1. CsAsTe in #14: ML-DFT-r2SCAN effective mass of electrons 0.96 m_e
2. SrCa2F6 in #162: ML-r2SCAN+rVV10 effective mass of electrons 0.58 m_e
3. Cs2MnV2O6I2 in #35: ML-r2SCAN+U effective mass of electrons 18.0 m_e
4. C13H18N4O2 in #2: ML-r2SCAN+rVV10 effective mass of electrons 6.9 m_e